Surrogate-model predictions

formula, symmetry, case, theory, result
m-HfO2, -, Mo–Si defect pair (MoHf–SiHf), estimated DFT-HSE06, binding energy (positive if they attract) (Mo_Hf(-1) + Si_Hf(-2) → Mo_Hf–Si_Hf(-3)) -0.37 eV
diamond cubic Si, Fd-3m, Ag on Si's site next to a vacancy of Si, estimated DFT-HSE06, binding energy (positive if they attract) (between neutral defects) 3.02 eV